Estimates from a network trained on simulations:

crystal, space group, case, method, remark, result
BeSiAsP, Cc, C on P's site, ML-r²SCAN with HSE06 band edges, further charges may be stable, transition level above valence band (0/-1) 0.05 eV
TiFrTe2, C2/c, -, ML-r²SCAN, -, electronic permittivity by r2SCAN 5.23
Pd2Ca5Sb(100) surface, I4/mcm, -, ML-r²SCAN, -, work function 2.73 eV
GaAs0.25Sb0.75/In0.75Ga0.25As0.5P0.5 heterostructure (substrate: GaAs(001)), -, -, ML-HSE06 with spin–orbit coupling, this method failed a lab check, hole barrier from the first layer into the second 0.92 eV